Estimates, from a fitted model

For each compound: ML-estimated volume modulus [GPa]; ML-estimated mean atomic volume [Å³]; ML-estimated thermal conductivity [W/(m K)]; ML-estimated formation enthalpy [eV/atom]
AlS (aluminum monosulfide): 31.9 20.9 11.6 -1.22
Li1 O4 Sr1 V1: 66 13.36 2.71 -2.83
Ag3 F20 Mg1 Ta3: 29.8 14.56 0.61 -2.95
Nb6Sb3AsO25: 108 13.64 2.94 -2.30
kieserite-type CoH$_{2}$SeO$_{5}$: 47.2 10.68 2.28 -1.05
Cd1 Ho4 Ru1: 66 25.5 1.26 -0.36
Hf2 O4 Ti1 (R$\bar{3}$m): 180 11.89 3.34 -3.23
Cl6 Na2 Tc1: 17.5 25.0 1.07 -1.48
Gd1 Ni1 Sn3: 76 22.5 17.3 -0.54
CaIF: 24.4 25.0 2.33 -3.03
Ca$_{0.46}$Mg$_{0.33}$Ti$_{0.54}$Na$_{0.67}$Si$_{2}$O$_{6}$: 104 11.81 2.90 -3.11
Sb2Rh2O7: 177 11.50 7.8 -1.30
Be2 Fe1 H6: 82 5.96 6.4 -0.11
B4 O9 Y2: 179 9.73 9.2 -3.24
Ho11 Os4: 70 25.2 2.71 -0.33
Mg$_{0.97}$Ti$_{0.52}$Si$_{1.5}$O$_{1.25}$S$_{3.75}$: 45.7 21.0 1.86 -1.65
Ti1 W5: 275 15.87 80 -0.07
Hf2Mn: 117 18.67 8.6 -0.15
Fe0.8928Cr0.0372O: 164 10.11 4.95 -1.50
Ce3 Ni2 O24 P7: 79 12.68 2.55 -2.82
C1 Fe2 Ga2: 143 12.09 5.4 -0.10
I4 Pb1 Rb2: 10.7 46.5 0.366 -1.19
C1 Te1 Zr2: 143 17.94 25.3 -1.14
Fe2 Ge1 N1: 161 11.00 10.4 -0.18